Learned estimates of DFT results for real and hypothetical materials (not calculations):

K3MgIrTe6 (R-3c)
functional: ML-HSE06 hybrid DFT
predicted band gap: 1.07 eV

Al₆CuSi₆NiSO₂₂ (P-1)
functional: ML-HSE06 hybrid DFT
predicted band gap: 3.31 eV

RhHgAg₂F₈ (P2/m)
functional: ML-HSE06 hybrid DFT
predicted band gap: 0.05 eV

Zr₂₇C₂₆ (Fm-3m)
functional: ML-HSE06 hybrid DFT
predicted band gap: 0.00 eV

CdMg₃S₄ (I-42m)
functional: ML-DD-r²SCANH
predicted band gap: 4.76 eV

BeSiTe₂ (R3m)
functional: ML-HSE06 hybrid DFT
predicted band gap: 0.93 eV

Li₂Sr₃NaB₉O₁₈ (R32)
functional: ML-HSE06 hybrid DFT
predicted band gap: 6.41 eV

Cr₄Li₂Sr₃F₂₇ (C2)
functional: ML-HSE06 hybrid DFT
predicted band gap: 1.82 eV

PdCaY₂O₆ (P2₁/c)
functional: ML-HSE06 hybrid DFT
predicted band gap: 3.51 eV

KGeICl2 (P21/m)
functional: ML-HSE06 hybrid DFT
predicted band gap: 3.06 eV

CdIn4Sb4Se (Cm)
functional: ML-HSE06 hybrid DFT
predicted band gap: 0.42 eV

Ta₂AcCs₃O₈ (P-3m1)
functional: ML-HSE06 hybrid DFT
predicted band gap: 5.79 eV

RhCa₂F₇ (Pnma)
functional: ML-HSE06 hybrid DFT
predicted band gap: 4.27 eV

SnMg₄Se₆ (Cc)
functional: ML-HSE06 hybrid DFT
predicted band gap: 2.42 eV

Tl2SrS4 (R-3m)
functional: ML-HSE06+D3
predicted band gap: 0.99 eV

AlIn₂Ca₂As₃Te (P6₃mc)
functional: ML-HSE06 hybrid DFT
predicted band gap: 1.01 eV

LiLa3InAs2O8F7 (P21/m)
functional: ML-HSE06 hybrid DFT
predicted band gap: 5.83 eV

Ag2NiO4 (I41/amd)
functional: ML-DD-r²SCANH with spin-orbit coupling
predicted band gap: 1.53 eV

CoYCsS₃ (Cmcm)
functional: ML-HSE06 hybrid DFT
predicted band gap: 2.56 eV

NbSi₂Ge₂HO₉ (P1)
functional: ML-HSE06 hybrid DFT
predicted band gap: 3.36 eV

SnZnNa₂Te₄ (I-42m)
functional: ML-GW (G0W0 from r²SCAN)
predicted band gap: 1.30 eV

PdNa₇F₁₂ (R-3)
functional: ML-HSE06 hybrid DFT
predicted band gap: 1.34 eV

CdSrS₂ (P6₃mc)
functional: ML-HSE06 with spin-orbit coupling
predicted band gap: 2.64 eV

Sn₄Zn₄Zr₃ (I-42m)
functional: ML-HSE06 hybrid DFT
predicted band gap: 0.00 eV

TiTl₂O₅ (C2/c)
functional: ML-HSE06 hybrid DFT
predicted band gap: 2.03 eV

Lu2Hf2Sn2Te3S6 (R3m)
functional: ML-HSE06 hybrid DFT
predicted band gap: 0.81 eV

VLi₇Cs₆Ge₃O₁₅ (P2₁2₁2₁)
functional: ML-HSE06 hybrid DFT
predicted band gap: 4.98 eV

Cs3PdH5 (P4/mbm)
functional: ML-HSE06 hybrid DFT
predicted band gap: 3.32 eV

TiLi₂Fr₂Se₄ (P4₂/mcm)
functional: ML-HSE06 hybrid DFT
predicted band gap: 2.88 eV

Pb3CO8 (C2/c)
functional: ML-HSE06 hybrid DFT
predicted band gap: 1.05 eV

SnHfBaCaO₆ (F-43m)
functional: ML-HSE06 hybrid DFT
predicted band gap: 5.74 eV

thallium(I) selenide (Tl₂Se) (P6₃/mmc)
functional: ML-evGW0
predicted band gap: 0.58 eV